Q: What does ML-r2SCAN give for Zr5Hf (P6/mmm) (remark: without LO-TO splitting)?
A: The highest zone-center phonon frequency is 193 cm-1.

Task: estimate the ML-r2SCAN+U result for PaLuCo2S6 (R3m).
Answer: hole mass 2.12 m_e

Q: What does ML-r2SCAN with hybrid band edges give for amorphous BTaO4 on monolayer WS2 (remark: a learned potential made the glass; this method failed a lab check)?
A: The electron barrier is 0.92 eV.

Task: estimate the ML-r2SCAN+rVV10 result for a WCrAsP(120) slab (Pmn2_1).
Answer: work function 4.70 eV